Output of a DFT surrogate for known or invented materials (not simulated directly)

We ran ML-DFT (r2SCAN) on Ba2ZrGeO6 (space group Fm-3m) (at 300 K) and found that its coherence contribution to lattice thermal conductivity in percent is 5.0. We ran ML-r2SCAN+rVV10 on Al2 As2 Sr1 (space group P6$_{3}$/mmc) (at 300 K) and found that its median group velocity of heat-carrying phonons is 2.51 km/s. When YRh2B2Zr (space group I4/mmm) is calculated with ML-DFT (r2SCAN), the stiffness matrix element C$_{44}$ is 66.6 GPa. When Nb1 Ni1 Pt6 (space group P4/mmm) is calculated with ML-DFT (r2SCAN), the spin-orbit-corrected cohesive energy E$_{coh}$ is 5.64 eV per atom.